Surrogate-model predictions for known or invented materials:

S<sub>4</sub>Sc<sub>5</sub>Tl (space group C2/m, No. 12)
functional: ML-DFT-r2SCAN
remark: probably metallic, and in good metals electrons carry most of the heat
minimum phonon thermal conductivity: 0.95 W m⁻¹ K⁻¹

AgGa<sub>2</sub>LiS<sub>10</sub>Zn<sub>6</sub> (space group C2, No. 5)
functional: ML-DFT-r2SCAN
minimum phonon thermal conductivity: 0.802 W m⁻¹ K⁻¹